Compound; Symmetry; Case; Method; Remark; Result
amorphous SiO2/HfO2 stack with an oxide layer whose cations are 75% gallium and 25% scandium; -; -; ML-r²SCAN; "a learned potential made the glass; this method failed a lab check; the HfO2 is largely crystalline"; ΔVth 0.048 V
Ag2ZrTe3; P21/m, monoclinic; -; ML-r²SCAN; -; isotope-pure κph at T = 300 K, averaged over directions (BTE, r2SCAN) 0.91 W m-1 K-1
Hf2CuAl3; R-3m, rhombohedral; neutral Al-site vacancy (V_Al), Al-rich conditions; ML-r²SCAN; -; energy of formation 2.82 eV
In0.3125Al0.6875As0.5P0.5/GaAs on In0.625Ga0.375P(001); -; -; ML-HSE06 + SOC; this method failed a lab check; valence band lineup (In0.3125Al0.6875As0.5P0.5 measured from GaAs) -0.60 eV
Na3Li2I5O20; P2, monoclinic; -; ML-r²SCAN; -; electron effective mass 0.85 m₀
amorphous Sc0.49Si0.4La0.11O1.7; -; -; an ML model of a learned potential; -; mass per unit volume 3.58 g/cm^3
LaInO3(100) (orthorhombic perovskite structure) covered by Os(0001); -; -; ML-r2SCAN+rVV10 with HSE06 band edges; -; electron injection barrier 1.58 eV
Nb3Co7Mo; I4/mmm, tetragonal; (105) surface plane; ML-r²SCAN; -; surface energy σ 2.71 J m⁻²